## (001) orthorhombic Mo3In2Zn6Hf3Ba6 surface (space group Pmmn, orthorhombic)
ML-r2SCAN meta-GGA results
surface formation energy: 0.2 J m⁻²

## Y3InC2 (space group Cmcm)
ML-r2SCAN meta-GGA results
plasma frequency ω_p: 2.9 eV

## amorphous Ge30Si11S52Se7
an ML model of a learned potential results
mass density: 2.9 g/cm^3

## Al0.5625Ga0.4375As/In0.5625Ga0.4375P heterojunction on a (001) GaAs substrate
ML-HSE06 + spin-orbit coupling results
remark: this method failed a lab check
conduction band step from the first layer to the second layer: -0.2 eV

## (110) tetragonal MoTaN2 surface (space group P4/mmm, tetragonal)
an ML model of the study of adsorption in HSE06+D4 (starting from r2SCAN's structures) results
energy of adsorption of hydrogen from D4-corrected HSE06: -0.7 eV

## (102) orthorhombic gallium tantalate surface (space group P21212, orthorhombic)
an ML model of the study of adsorption in HSE06+D4 (starting from r2SCAN's structures) results
E_ads of CO (HSE06+D4): -0.7 eV

## Fm-3m CeO2(111) on Pa-3 MgSe2(110), lattice match 2
ML-r2SCAN+rVV10 with HSE06 band edges results
valence band step from the substrate to the film: -2.1 eV

## triclinic ordered Al0.4375In0.5Ga0.0625N (space group P-1, triclinic)
ML-r2SCAN meta-GGA results
bulk modulus B: 167 GPa

## orthorhombic InAc4KSe2O12 (space group Pnma, orthorhombic)
ML-r2SCAN meta-GGA results
bulk modulus B: 90 GPa

## Pm-3m Sr3BiN(110) grown on P6/mmm MgB2(0001), lattice match 3
ML-r2SCAN+rVV10 results
remark: this method failed a lab check
work of separation W_sep: 1.7 J m⁻²

## La0.5Bi0.5ScO3/SrSnO3 heterojunction on a (001) PbHfO3 substrate
an ML model of a dielectric-dependent hybrid + spin-orbit coupling results
remark: this method failed a lab check
conduction band step from the first layer to the second layer: -1.1 eV

## orthorhombic Al3CuSr (space group Pmm2, orthorhombic), Al vacancy (V_Al) diffusion, path: the easiest
ML-r2SCAN on a learned potential's paths results
activation barrier for hopping: 0.7 eV